crystal  space group  system  method  thermal diffusivity α (lattice only) [mm²/s]
orthorhombic MnFeGaO4  Imma  T = 300 K  ML-r²SCAN+U  5
YVSb2O8  P-1  at 300 K  ML-r²SCAN+U  2.4
tetragonal ordered Mg0.5Cd0.5S  P-4m2  T = 300 K  ML-r2SCAN  7
o-LuMnO3  -  T = 300 K  ML-r²SCAN+U  1.5
MgNiF6  R-3  at 300 K  ML-r²SCAN+U  3.5
triclinic ordered YFeSe2.25S0.75  P-1  T = 300 K  ML-r²SCAN+rVV10  0.6
monoclinic Zn2Ge3O8  C2/m  T = 300 K  ML-r2SCAN  5
triclinic Ge15TcTe8Se8  P1  T = 300 K  ML-r²SCAN+rVV10  1.0
triclinic Mn3Al2GaB3O15  P1  T = 300 K  ML-r²SCAN+U+rVV10  6
orthorhombic MgZn3GaAgTe4S2  Amm2  T = 300 K  ML-r²SCAN+rVV10  1.6
rhombohedral Cs3Ag3P2  R-3m  T = 300 K  ML-r²SCAN+rVV10  0.5
tetragonal CsIO4  I41/a  T = 300 K  ML-r2SCAN  0.5
orthorhombic Sr3Y2SF10  Cmce  T = 300 K  ML-r2SCAN  0.8
orthorhombic BaLi2SnS4  I222  T = 300 K  ML-r2SCAN  1.2
K2MnO3  Cmce  at 300 K  ML-r²SCAN+U  0.8
rhombohedral KPrCd2S4  R3c  T = 300 K  ML-r2SCAN  1.0
rhombohedral ordered Mg0.5Hg0.5SnS3O12  R3  T = 300 K  ML-r2SCAN  0.4
trigonal BaAs2O6  P-31m  T = 300 K  ML-r2SCAN  5
triclinic MgIn3Fe3Cu2O12  P1  T = 300 K  ML-r²SCAN+U  2.9
cubic HfOS  P213  T = 300 K  ML-r2SCAN  4
monoclinic Ca5Y10Pd2Pt3O30  P21/m  T = 300 K  ML-r2SCAN  1.5
tetragonal AgHg2AlTe4  I-42m  T = 300 K  ML-r²SCAN+rVV10  0.4
cubic Na3Mg2TaCdSe7  P-43m  T = 300 K  ML-r²SCAN+rVV10  0.6
tetragonal Zn2CoO4  I-42d  T = 300 K  ML-r²SCAN+U  4